Calculated results with some random noise added

Q: What does approximate HSE06 give for Zr at a Hf site beside W on the Hf site in monoclinic HfO2?
A: The binding energy of the +2 complex is 0.11 eV.

Q: What does approximate HSE06 give for a nearest-neighbor pair of substitutional nitrogen on the oxygen sublattice and a N_O substitution in θ-Al2O3 in C2/m?
A: The Fermi-level-dependent binding energy at the conduction band's bottom is -0.87 eV.

Task: estimate the approximate HSE06 result for N on O's site next to a vacancy of O in InGaZnO4 in P2/m (an ordered alloy).
Answer: association energy for N_O(-1) + v_O(+2) → N_O–v_O(+1) 1.32 eV